# Machine-learning estimates for possibly hypothetical materials

With ML-r2SCAN+rVV10, we obtain for a ZrN (100) contact to 1L-MoS2 a unrelaxed work of separation of 1.27 J/m².